Estimates for ideal, clean interfaces

Q: What does ML-r2SCAN+rVV10 give for the Be (0001)–NiSi (011) interface (remark: this method has passed no lab check, and failed one on pairs that react)?
A: The ideal work of separation is 2.72 J m-2.

Task: estimate the ML-r2SCAN+rVV10 result for the NdGa$_{2}$ (0001)/WSe$_{2}$ (0001) interface (remark: this method failed a lab check: work of separation).
Answer: ideal work of separation 1.11 J m-2

Task: estimate the ML-r2SCAN+rVV10 result for the NdZn (111)/RaF$_{2}$ (111) interface (remark: this method failed a lab check: work of separation).
Answer: ideal work of separation 0.87 J m-2

Q: What does ML-r2SCAN+rVV10 give for the BaSiN$_{2}$ (010)/BiGaO$_{3}$ (001) interface?
A: The ideal work of separation is 0.59 J m-2.

Q: What does ML-r2SCAN+rVV10 give for Imm2 Cu2GeTe3(121) on Fm-3m Al(100)?
A: The ideal work of separation is 1.12 J m-2.

Task: estimate the ML-r2SCAN+rVV10 result for the CuSe$_{2}$ (101)/Cu (111) interface.
Answer: ideal work of separation 1.79 J m-2

Task: estimate the ML-r2SCAN+rVV10 result for the Ni$_{2}$Ge (100)/c-BN (110) interface (remark: this method failed a lab check: work of separation).
Answer: ideal work of separation 1.33 J m-2

Q: What does ML-r2SCAN+rVV10 give for the c-BN (111)A/Mg$_{2}$Si (111) interface?
A: The ideal work of separation is 1.64 J m-2.

Q: What does ML-r2SCAN+rVV10 give for the Cu$_{3}$Au (111)–tetragonal zirconia-structured HfO$_{2}$ (001) interface (remark: this method failed a lab check: a work of adhesion's change between two substrates)?
A: The ideal work of separation is 0.82 J m-2.

Q: What does ML-r2SCAN+rVV10 give for the IrSi (011)/NbIr (101) interface?
A: The ideal work of separation is 3.9 J m-2.

Q: What does ML-r2SCAN+rVV10 give for Au(001) on SiC(10−10) (4H structure) (remark: this method failed its lab check)?
A: The ideal work of separation is 2.62 J m-2.

Q: What does ML-r2SCAN+rVV10 give for the ThRh$_{3}$ (111)/Sb$_{2}$Te (0001) interface?
A: The ideal work of separation is 2.36 J m-2.

Q: What does ML-r2SCAN+rVV10 give for the CoPt (100)/Ru$_{7}$B$_{3}$ (11$\bar{2}$0) interface?
A: The ideal work of separation is 4.76 J m-2.

Q: What does ML-r2SCAN+rVV10 give for the MnPt (001)/SrSn (111) interface?
A: The ideal work of separation is 2.14 J m-2.

Task: estimate the ML-r2SCAN+rVV10 result for the PbI$_{2}$ (0001)/RbDyS$_{2}$ (11$\bar{2}$0) interface.
Answer: ideal work of separation 0.27 J m-2

Task: estimate the ML-r2SCAN+rVV10 result for the PtCoO$_{2}$ (0001)/Pa (110) interface.
Answer: ideal work of separation 7.15 J m-2